Estimated by a model fitted to DFT

SrTl(110) [Pm-3m] on BaSrTi2O6(100) [I4mm] [perovskite (110)] by ML-estimated r2SCAN+rVV10 (remark: this method failed a lab check: work of separation) => work of separation 1.53 J/m2
Fm-3m Cs2PtCl6(111) on P63/mmc MnTe(0001) by ML-estimated r2SCAN+rVV10 => work of separation 0.18 J/m2
P4/nmm LaCuOS(001) on P-4m2 AlInAs2(100) [zincblende (110)] by ML-estimated r2SCAN+rVV10 => work of separation 1.19 J/m2
BiOI(001) [P4/nmm] on Cs2S3(110) [Cmc21] by ML-estimated r2SCAN+rVV10 => work of separation 0.21 J/m2
HgI2(001) [P42/nmc] on SiC(110) [F-43m] by ML-estimated r2SCAN+rVV10 => work of separation 0.62 J/m2
ScGe2(001) [Cmcm] on Ir(100) [Fm-3m] by ML-estimated r2SCAN+rVV10 => work of separation 4.81 J/m2
Pd3Sn(111) [Pm-3m] on CuBr(110) [F-43m] by ML-estimated r2SCAN+rVV10 (remark: this method failed a lab check: work of separation) => work of separation 0.88 J/m2
CoGe2(111) [Cmce] on InS(100) [Pnnm] by ML-estimated r2SCAN+rVV10 (remark: this method failed a lab check: work of separation) => work of separation 0.7 J/m2